Estimated by a model fitted to DFT

formula & theory & remark & W$_{sep}$ [J m-2] \\
\hline
orthorhombic BaI$_2$ (100)/orthorhombic ZnGeN$_2$ (010) & ML-estimated r2SCAN+rVV10 & - & 0.48 \\
Fm-3m TiN(100) on Fddd TiGe2(111) & ML-estimated r2SCAN+rVV10 & - & 1.08 \\
orthorhombic CaTi$_2$O$_4$ (001)/orthorhombic Hf$_3$AlN (001) & ML-estimated r2SCAN+rVV10 & - & 2.5 \\
Os (0001) deposited on SiO$_2$ (001) (α-cristobalite structure) & ML-estimated r2SCAN+rVV10 & this method failed a lab check: a work of adhesion's change between two substrates & 2.03 \\
perovskite Ti$_3$AlC (110)/tetragonal V$_3$B$_2$ (201) & ML-estimated r2SCAN+rVV10 & - & 4.84 \\
orthorhombic Y$_4$C$_5$ (100)/tetragonal Ir$_3$Si (110) & ML-estimated r2SCAN+rVV10 & - & 3.2 \\
V (110) deposited on B-terminated YB$_2$ (0001) (aluminium diboride type) & ML-estimated r2SCAN+rVV10 & this method has passed no lab check, and failed one on pairs that react & 7.02 \\
cubic CoSi$_2$ (111)/tetragonal MoSi$_2$ (001) & ML-estimated r2SCAN+rVV10 & - & 3.03 \\